Surrogate-model predictions

- β-Si3N4, Ag on Si's site next to Sn on Si's site: ML-predicted HSE06 pair binding energy at total charge +1 0.13 eV
- zinc-blende ZnSe, Ta substituting for Zn as a nearest neighbour of Ta at a site normally held by Zn: estimated HSE06 neutral complex dissociation energy 0.77 eV
- bulk 2H-WS2, I replacing a S atom next to a Li interstitial: ML-HSE06 pair binding energy for a Fermi level at the valence band's top -0.51 eV
- Hf0.5Zr0.5O2 in hafnia's polar orthorhombic form, with Hf and Zr in alternate (001) planes, single K atom replacing Zr with the V_Hf defect as its nearest neighbour: ML-predicted HSE06 binding energy of the complex formed via K_Zr(-3) + v_Hf(-2) → K_Zr–v_Hf(-5) 0.84 eV
- zinc-blende GaAs (F-43m), nearest-neighbor pair of a Ti_Ga substitution and F on the As site: estimated HSE06 binding energy, neutral complex from neutral partners 0.79 eV
- bulk 2H-MoS2, B on Mo's site next to Ta on Mo's site: surrogate HSE06 binding energy (positive if they attract) (between neutral defects) 0.42 eV
- zinc-blende InP, C at a site normally held by P as a nearest neighbour of Sr substituting for In: ML-predicted HSE06 binding energy (positive if they attract) (C_P(-1) + Sr_In(+1) → C_P–Sr_In(0)) 0.77 eV
- Si2N2O (Cmc21), Y occupying one Si site immediately neighbouring one Se atom in place of a host N atom: ML-predicted HSE06 binding energy of the complex formed via Se_N(+1) + Y_Si(0) → Se_N–Y_Si(+1) 0.81 eV
- wurtzite AlN, complex of a single Li interstitial and the Hf-on-Al substitution at nearest-neighbour separation: ML-predicted HSE06 pair binding energy (Hf_Al(0) + Li_i(+1) → Hf_Al–Li_i(+1)) 0.43 eV
- rhombohedral LaAlO3, substitutional B on the Al site immediately neighbouring a single C atom replacing O: surrogate HSE06 binding energy (positive if they attract) (between neutral defects) 1.01 eV
- quartz-type GeO2, nearest-neighbor pair of a V_Ge vacancy and Ca in place of one Ge atom: surrogate HSE06 binding energy (positive if they attract) (Ca_Ge(-2) + v_Ge(-2) → Ca_Ge–v_Ge(-4)) -0.58 eV
- monoclinic HfO2, Y in place of one Hf atom next to interstitial Co: estimated HSE06 charge-conserving binding energy for Y_Hf(-1) + Co_i(+1) → Y_Hf–Co_i(0) 0.42 eV
- bixbyite In2O3, single Ti atom replacing In and an interstitial C atom side by side: ML-HSE06 charge-neutral pair binding energy 0.64 eV
- rutile SnO2 (P42/mnm), C in place of one O atom next to F replacing an O atom: surrogate HSE06 fixed-charge binding energy (q = 0) 0.72 eV
- wurtzite GaN, hafnium on the gallium site next to oxygen on the nitrogen site: estimated HSE06 binding energy with pair and constituents neutral -0.25 eV
- β-Ga2O3, Zn on Ga's site next to interstitial K: ML-predicted HSE06 stabilization energy of the pair in Zn_Ga(-1) + K_i(+1) → Zn_Ga–K_i(0) 0.73 eV